Crystal & Space group & Theory & Shear modulus [GPa] \\
\hline
CuCoAs2O7 & P1 & ML-r²SCAN+U & 43.5 \\